Estimates, from a fitted model

# ML-estimated bulk modulus [GPa]
C1 Sm3 Sn1: 77
monoclinic Nb5 Te8 (C2/m, no. 12): 52
K3Si2Bi4AsO14: 57
Ta0.56Ge0.44B: 237
F6 Ge1 Pd1: 28.4
Al4 Fe3 O17 Ta3: 171
Li3Si0.1P0.9: 32.8
cerium monocarbide (CeC): 88
Mo3Sb3.21Te3.79: 77
K1 O4 Sr1 Ta1: 92
Fe1 Mn1 O3: 176
Ag2 Co1 Na1 S3: 41.9
Mg0.4Ni0.6O: 176
Pt0.9In0.1Sb0.57Bi1.35: 97
Mg3 Y1: 43.8
Nb1 Ni1 Sb1: 142
FeCr2S3.68O0.32: 89
Fe2.925Sr0.0203Mn0.0607Mg0.069Al1.9Si3O12: 178
triberyllium diphosphide (Be3P2): 98
Zr2.86N3.78O0.22: 214
Ba5Bi2.96Ge0.04: 28.4
Os2 Sr1: 156
Cu23 Rb4: 70
tetragonal Cu10 Nd1 S2 (I4/mmm, no. 139): 111
Er1 Ni3 P1: 152
C2 Nd2 O7: 98
monoclinic Be1 O6 Ti2 (C2, no. 5): 157
Hf2 N2 Y1: 172
Eu0.95Sr0.05Pd3B0.32: 129
Cr2 S4 Si1: 47.2
V0.056Sb0.014TaS2: 60
In1 O2: 187